Machine-learning estimates, not calculations

According to estimated r²SCAN+rVV10, SrMg (110) (Pm-3m) on Ta2Se (001) (P4/nmm) has an ideal work of separation of 0.92 J m⁻².
According to estimated r²SCAN+rVV10, pentamolybdenum trisilicide (101) (I4/mcm) on sodium bismuthate (0001) (R-3) (remark: this method failed a lab check: work of separation) has an ideal work of separation of 4.87 J m⁻².
At the estimated r²SCAN+rVV10 level, P6/mmm CoSn(0001) on R-3 MnTiO3(0001) (remark: this method failed a lab check: work of separation) shows an ideal work of separation of 1.54 J m⁻².
According to estimated r²SCAN+rVV10, zirconium dihydride (101) (I4/mmm) on tantalum dioxide (100) (P42/mnm) has an ideal work of separation of 1.68 J m⁻².